{"compound": "Zn2TiO4", "space_group": "Imma", "system": "C on O's site", "method": "an ML model of the study of a defect (r2SCAN, against HSE06's band edges, with one trapped carrier's self-interaction removed)", "remark": "further charges may be stable", "defect formation enthalpy at mid-gap EF under the growth conditions most favourable to the defect [eV]": 3.27}